a β-Al1.25In0.5Ga0.25O3/β-Al1.25Ga0.75O3 heterostructure (substrate: β-Al0.5In0.25Ga1.25O3(−201)) was studied in an ML model of a dielectric-dependent hybrid+SOC (remark: this method failed a lab check), where its band offset VBM(β-Al1.25In0.5Ga0.25O3) − VBM(β-Al1.25Ga0.75O3) equals 0.34 eV.
Within an ML model of a dielectric-dependent hybrid+SOC, a Sr0.5Pb0.5SnO3/La0.5Bi0.5Sc0.5In0.5O3 heterostructure (substrate: BaSn0.25Ti0.75O3(001)) (remark: this method failed a lab check) is found to have a band offset VBM(Sr0.5Pb0.5SnO3) − VBM(La0.5Bi0.5Sc0.5In0.5O3) of -0.32 eV.
a potassium niobate/K0.5Ag0.5TaO3 heterostructure (substrate: Sr0.5Pb0.5SnO3(001)) was studied in an ML model of a dielectric-dependent hybrid+SOC (remark: this method failed a lab check), where its band offset VBM(KNbO3) − VBM(K0.5Ag0.5TaO3) equals 0.05 eV.
Within an ML model of a dielectric-dependent hybrid+SOC, a strontium zirconate/KNb0.75Sb0.25O3 heterostructure (substrate: PrScO3(001)) (remark: this method failed a lab check) is found to have a band offset VBM(SrZrO3) − VBM(KNb0.75Sb0.25O3) of -0.36 eV.
a sodium niobate/lanthanum scandate heterostructure (substrate: KSbO3(001)) was studied in an ML model of a dielectric-dependent hybrid+SOC (remark: this method failed a lab check), where its band offset VBM(NaNbO3) − VBM(LaScO3) equals 0.03 eV.
Within an ML model of a dielectric-dependent hybrid+SOC, a strontium germanate/KTa0.25Nb0.75O3 heterostructure (substrate: AgNbO3(001)) (remark: this method failed a lab check) is found to have a band offset VBM(SrGeO3) − VBM(KTa0.25Nb0.75O3) of 0.30 eV.
Within an ML model of a dielectric-dependent hybrid+SOC, β-Al0.25Ga1.75O3/β-Ga2O3 on β-Al1.25Ga0.75O3(010) (remark: this method failed a lab check) is found to have a band offset VBM(β-Al0.25Ga1.75O3) − VBM(β-Ga2O3) of 0.04 eV.
a SrZr0.25Hf0.75O3/Sr0.5Pb0.5Hf0.25Ti0.75O3 heterostructure (substrate: SrTiO3(001)) was studied in an ML model of a dielectric-dependent hybrid+SOC (remark: this method failed a lab check), where its band offset VBM(SrZr0.25Hf0.75O3) − VBM(Sr0.5Pb0.5Hf0.25Ti0.75O3) equals -1.42 eV.